# Machine-learning estimates for known or invented materials

Within ML-HSE06 + SOC, InAs0.375P0.625/GaAs0.4375Sb0.5625 on GaSb(001) (remark: this method failed a lab check) is found to have a conduction band lineup (GaAs0.4375Sb0.5625 measured from InAs0.375P0.625) of 0.18 eV. an InxGa1−xN (x = 0.375)/InxAl1−xN (x = 0.375) heterostructure, (10−10) orientation, at the in-plane lattice constant of GaN was studied in ML-HSE06 + SOC (remark: this method failed a lab check), where its conduction band lineup (In0.375Al0.625N measured from In0.375Ga0.625N) equals 0.51 eV. Within ML-HSE06 + SOC, Cd0.25Mg0.75S/In0.9375Al0.0625As on GaAs(110) (remark: this method failed a lab check) is found to have a conduction band lineup (In0.9375Al0.0625As measured from Cd0.25Mg0.75S) of -0.71 eV. GaN/In0.0625Al0.9375N on GaN(10−10) was studied in ML-HSE06 + SOC (remark: this method failed a lab check), where its conduction band lineup (In0.0625Al0.9375N measured from GaN) equals 0.81 eV.